Surrogate-model predictions for materials that may not exist

Calculations on the KSr2Lu2AgTe6 (110) surface (Pmc21, No. 26) with ML-r2SCAN+rVV10 yield a γ_surf of 0.57 J/m2.
With ML-r2SCAN+rVV10, we obtain for ErMn(CN)6·4H2O (Cmcm, No. 63) (remark: 4f levels left out) a predicted energy gap of 2.33 eV.
With ML-DFT-r2SCAN, we obtain for the Ba2LaSbO6 (110) surface (Fm-3m, No. 225) a γ_surf of 1.14 J/m2.
With ML-DFT-r2SCAN, we obtain for La3Mg on amorphous SiO2 (remark: a learned potential made the glass) an unrelaxed interfacial separation energy per unit area of 2.69 J/m2.
With ML-r2SCAN+rVV10 with HSE06 band edges, we obtain for cubic BaZrO3(100) with a tetragonal AgLaOS(001) overlayer a valence band discontinuity ΔEv (positive if higher in AgLaOS) of 1.33 eV.
Calculations on the Sr3Ga2P4 (10-1) surface (C2/c, No. 15) with ML-DFT-r2SCAN yield a γ_surf of 0.56 J/m2.
Calculations on amorphous Si7Se93 with ML-r2SCAN with HSE06's shift (remark: a learned potential made the glass; this method failed a lab check) yield a predicted Tauc band gap of 1.53 eV.
Calculations on TeS2 (Ama2) with ML-r2SCAN+rVV10 yield a bulk modulus B0 of 13.8 GPa.
Calculations on Mg2HgCdTe4 (I-42m, No. 121) with ML-r2SCAN+rVV10 yield a formation enthalpy of -0.67 eV/atom.
Calculations on ZrAl3 on 6H-SiC(000-1) with ML-r2SCAN with HSE06 band edges (remark: this method failed a lab check) yield an electron barrier height of 2.13 eV.
Calculations on BaY3Ru (Pmma, No. 51) with ML-DFT-r2SCAN yield a formation enthalpy of -0.13 eV/atom.
Calculations on rhombohedral B6As(0001) covered by orthorhombic LaBO3(101) with ML-r2SCAN+rVV10 (remark: this method failed a lab check) yield an interface separation energy of 1.45 J/m2.
Calculations on Ba3Ra3NbO8 (Fm-3m) with ML-DFT-HSE06 yield a predicted energy gap of 0.00 eV.
Calculations on the point defect Ti_In in InAlTe3 (Cc, No. 9) with ML-r2SCAN+rVV10 with HSE06 band edges (remark: further charges may be stable) yield a transition level ε(0/−) measured from the VBM of 1.23 eV.
With ML-HSE06+SOC, we obtain for AlSb/In0.25Al0.75As0.4375Sb0.5625 on InAs0.5625Sb0.4375(001) (remark: this method failed a lab check) a conduction band discontinuity ΔEc (positive if higher in In0.25Al0.75As0.4375Sb0.5625) of -0.29 eV.
Calculations on Mg2Th3MoN3 (I4/mmm) with ML-DFT-r2SCAN yield a predicted energy gap of 0.00 eV.
Calculations on Cs2MgGeSe4 (C2, No. 5) with ML-DFT-r2SCAN yield an electronic part of the relative permittivity at the r²SCAN level of 4.02.
With ML-DFT-r2SCAN, we obtain for amorphous W–Si–Ta–O (16.7 at.% W, 8.5 at.% Si, 2.2 at.% Ta and 72.6 at.% O) (remark: a learned potential made the glass) a static dielectric constant ε0 of 8.3.
Calculations on the PbGeO3/NaSbO3 interface (substrate: SrTiO3(001)) with an ML model of a dielectric-dependent hybrid+SOC (remark: this method failed a lab check) yield a conduction band discontinuity ΔEc (positive if higher in NaSbO3) of 0.93 eV.
With ML-r2SCAN+rVV10, we obtain for amorphous Ti42Ta25Bi18Zr15 oxide (remark: a learned potential made the glass) a ρ of 6.31 g/cm3.
With ML-r2SCAN+rVV10, we obtain for Ca16Mg7ReBi16 (P1, No. 1) a predicted energy gap of 0.38 eV.
With ML-DFT-r2SCAN, we obtain for crystalline Os3Ta on an a-HfO2 substrate, with 7 O/nm² at the interface (remark: a learned potential made the glass; this method failed a lab check) a metal gate effective work function of 4.94 eV.
With ML-DFT-r2SCAN, we obtain for HfSe6Ga2 (C2/m, No. 12) a predicted energy gap of 0.79 eV.
Calculations on a Ti2CCl2 contact to 1L-MoTe2 with ML-r2SCAN+rVV10 yield an unrelaxed separation energy per unit area of 0.27 J/m2.